A fitted model's guesses for materials that may not exist (not simulated directly).

formula  space group  system  theory  result
EuZnAsF  P4/nmm  -  ML-r²SCAN shifted to the HSE06 gap  estimated absorption threshold measured from the band-gap energy 0.182 eV
Sr2Rh8Ge  Amm2  -  ML-r2SCAN meta-GGA  R at λ = 450 nm 61.0 %
Y2Ge6P5N5  P-1  -  ML-r2SCAN meta-GGA  zero-point energy 61.4 meV/atom
ZnGaAlS4  Imma  T/K = 300  ML-r2SCAN meta-GGA  frequency ω at which the normalized cumulative κL reaches 50% 49.8 1/cm
Sr4ZnGa  P-1  -  ML-r2SCAN meta-GGA  reflectance trough wavelength 450 nm
La4As2Se4S5  P1  -  ML-r2SCAN meta-GGA  cohesive energy per atom 4.78 eV per atom
LiErS2  R-3m  -  ML-r2SCAN meta-GGA  lattice vibrational free energy at 600 K -136 meV/atom
BaAg2TeSeS3  P1  -  ML-r²SCAN+rVV10 and r²SCAN  maximum shear piezoelectric coefficient d 45 pC/N
Ba6SrCuSn8O24  Cm  -  ML-r²SCAN shifted to the HSE06 gap  real part of the refractive index for E ∥ c at 589 nm 2.01
IrAg3  Pm-3m  -  ML-r2SCAN meta-GGA  electronic DOS g(EF) 0.519 per eV per atom
C4H6NiO6  P21/c  -  ML-r²SCAN+U  DOS effective mass m*_DOS (holes) 8.5 m_0
K3Cu2NiF9  P-3m1  at 300 K  ML-r²SCAN+rVV10  phononic thermal diffusivity 0.72 mm²/s
YTm2Cu2NiBi4  P21/m  -  ML-r2SCAN meta-GGA  stiffness coefficient c12 50 GPa
Sr3Sn2As4  P21/c  -  ML-r²SCAN+rVV10  atomic volume 29.1 A^3/atom
ErGa2AgGe2Ir2  P63mc  -  ML-r2SCAN meta-GGA  interband ε2 at 1.25 eV 22.9
Na3Nb4Co5Pd3O24  Ama2  -  ML-r²SCAN+U  highest zone-centre LO frequency 841 1/cm
Ti5AlS3  P63/mcm  -  ML-r2SCAN meta-GGA  localised surface plasmon Q factor (−ε1/ε2) for 633 nm light 0.16
Ca2CdZn2S5  I-4m2  T/K = 300  ML-r2SCAN meta-GGA  frequency ω at which the normalized cumulative κL reaches 90% 144 1/cm
Ba2Sr4Nb3Bi3O18  P1  -  ML-r2SCAN meta-GGA  longitudinal piezoelectric d constant maximised over direction 14.4 pC/N
CaSrTiO4  P212121  -  ML-r2SCAN meta-GGA  specific heat at constant volume at 298 K 0.583 J g⁻¹ K⁻¹
NiTiS2  Pnma  -  ML-r2SCAN meta-GGA  stiffness coefficient c33 209 GPa
SrNi6Sb4  P-6m2  -  ML-r2SCAN meta-GGA  R at λ = 633 nm 48.0 %
CaNi2Ga2  I4/mmm  -  ML-r2SCAN meta-GGA  zero-point energy 30.3 meV/atom
CuP4O11  Cm  -  ML-r2SCAN meta-GGA  spin wave (SW) bandwidth WSW 2.26 meV